# Estimates from a network trained on simulations for real and hypothetical materials (not calculations)

With an ML model of a dielectric-dependent hybrid with spin–orbit coupling, we obtain for the β-Ga₀.₅Al₁.₅O₃–β-AlGa₀.₅In₀.₅O₃ heterointerface, coherently strained to (010)-oriented β-Al₀.₂₅In₀.₂₅Ga₁.₅O₃ (remark: this method failed a lab check) a valence band lineup (β-Al₁.₅Ga₀.₅O₃ measured from β-AlIn₀.₅Ga₀.₅O₃) of -0.07 eV.
Calculations on triclinic C₇H₉ClN₄O (space group P1̄) with ML-r2SCAN+rVV10 yield an electron band mass of 5.9 m₀.
Calculations on the (100) surface of Nb18N19 (space group Pmm2) with ML-DFT-r2SCAN yield a specific surface energy of 2.28 J/m^2.
With ML-DFT-HSE06, we obtain for Sr4Os6O19 (space group I23) an effective mass of a hole (m*_h) of 3.04 m₀.
With ML-DFT-r2SCAN, we obtain for tetragonal V₄RuAu₂ (space group I4/mmm) a heat of formation of -0.15 eV per atom.
With ML-DFT-r2SCAN, we obtain for Y6CoNi (space group Pmc21) a plasma energy ħω_p of 1.35 eV.
With ML-r2SCAN+rVV10 with HSE06 band edges, we obtain for the tetragonal Ba₂ZnN₂(001)/tetragonal ScVO₄(101) heterointerface a valence band lineup (Ba₂ZnN₂ measured from ScVO₄) of 3.42 eV.
With ML-DFT-r2SCAN, we obtain for triclinic Cs₃Pb₂P₇O₂₁ (space group P1̄) (remark: without LO-TO splitting) a highest-frequency Γ mode without LO–TO splitting of 1309 1/cm.
Calculations on ZrS₃ monolayer supported on NiTe₂ with ML-r2SCAN+rVV10 yield an unrelaxed work of separation W_sep of 0.30 J/m^2.
With ML-r2SCAN and HSE06, we obtain for Au4O(BiO4)2 (space group P-1) a static k value of 15.2.
Calculations on the (021) surface of InAcO3 (space group P21/m) with ML-DFT-r2SCAN yield a specific surface energy of 0.80 J/m^2.
With ML-DFT-r2SCAN, we obtain for La4FeAg (space group Pmc21) a plasma energy ħω_p of 1.73 eV.